Estimates from a network trained on simulations for materials that may not exist.

Ca$_2$PdAu in P4/mmm, tetragonal, (111)-oriented surface / ML-DFT-r2SCAN / work function: 2.93 eV
cubic CdSe(100)/rhombohedral InGaZnO$_4$(11$\bar{2}$0) / ML-r2SCAN+rVV10 (remark: this method failed a lab check) / interfacial work of separation: 0.88 J m⁻²
GeS$_2$F$_{12}$ in Pnnm, orthorhombic, (211)-oriented surface / ML-DFT-r2SCAN / γ$_{surf}$: 0.06 J m⁻²
Mo/ZnS(110) interface / ML-DFT-r2SCAN / interfacial energy σ: 1.40 J m⁻²
Sc$_2$Cu$_3$Si in P6$_3$/mmc, hexagonal, Sc_Si + Si_Sc antisite pair, charge: 0 / ML-DFT-r2SCAN / formation energy of a pair of neighbouring anti-site defects: 2.39 eV
ordered AlAs$_{0.75}$P$_{0.25}$ in P$\bar{4}$3m, cubic / ML-DFT-r2SCAN / isotopically pure average lattice thermal conductivity at 300 K (r2SCAN, BTE): 65 W/(m K)
interface of In$_{0.6875}$Al$_{0.0625}$Ga$_{0.25}$As$_{0.6875}$P$_{0.3125}$ with InP$_{0.1875}$As$_{0.8125}$, pseudomorphic on InAs$_{0.8125}$Sb$_{0.1875}$(001) / ML-HSE06 + SOC (remark: this method failed a lab check) / VBO (In$_{0.6875}$Al$_{0.0625}$Ga$_{0.25}$As$_{0.6875}$P$_{0.3125}$ relative to InAs$_{0.8125}$P$_{0.1875}$): 0.08 eV
non-crystalline ZrO$_2$–TiO$_2$–Na$_2$O (45.1 mol% ZrO$_2$, 39.3 mol% TiO$_2$, 15.6 mol% Na$_2$O) / ML-r2SCAN+rVV10 (remark: a learned potential made the glass) / modulus of elasticity: 97 GPa
cubic GeTe(100)/orthorhombic CsS(011) heterointerface / ML-r2SCAN+rVV10 with HSE06 band edges / VBO (GeTe relative to CsS): 0.29 eV
trigonal CaI$_2$(0001)/cubic CdSe(110) heterointerface / ML-r2SCAN+rVV10 with HSE06 band edges / VBO (CaI$_2$ relative to CdSe): -0.89 eV
PdNi$_2$P in P4/nmm, tetragonal / ML-DFT-r2SCAN / bulk elastic modulus: 202 GPa
Ca$_3$FeS$_4$ in P4/mmm, tetragonal / ML-DFT-r2SCAN / conduction-band effective mass: 4.9 m0
CdScAsS in Pca21, temperature: 300 / ML-DFT-r2SCAN / isotopically pure average lattice thermal conductivity at 300 K (r2SCAN, BTE): 3.09 W/(m K)
double-layer Ta$_3$SiTe$_6$ / ML-r2SCAN+rVV10 (remark: this method failed a lab check) / work of adhesion: 0.362 J m⁻²
cubic TiN(100) on top of rhombohedral AlF$_3$(10$\bar{1}$4) / ML-r2SCAN+rVV10 with HSE06 band edges (remark: this method failed a lab check) / Schottky barrier to the conduction band: 2.37 eV
BaEuZnS3 in Cmcm / ML-r2SCAN+rVV10 / predicted band gap E$_g$: 0.09 eV